Estimated by a model fitted to DFT

formula	symmetry	system	method	result
gallium nitride	-	germanium dopant on a gallium site paired with a lithium interstitial defect	ML-estimated HSE06 hybrid DFT	complex binding energy (Fermi level in the middle of the gap, energy cost of separating the pair) -0.48 eV
baddeleyite-type hafnia	-	cobalt interstitial defect paired with a native oxygen interstitial	surrogate HSE06 hybrid DFT	complex binding energy (Fermi level in the middle of the gap, energy cost of separating the pair) 1.42 eV
silicon	-	arsenic on a lattice site paired with a copper interstitial defect	ML-HSE06 hybrid DFT	complex binding energy (As$_\text{Si}^{+1}$ + Cu$_\text{i}^{0}$ + e⁻ -> (As$_\text{Si}$-Cu$_\text{i}$)$^{0}$, energy cost of separating the pair) 0.43 eV
theta-aluminum oxide	C2/m	iron interstitial defect paired with a nitrogen interstitial defect	estimated HSE06 hybrid DFT	complex binding energy (Fe$_\text{i}^{0}$ + N$_\text{i}^{-1}$ -> (Fe$_\text{i}$-N$_\text{i}$)$^{-1}$, energy cost of separating the pair) 0.56 eV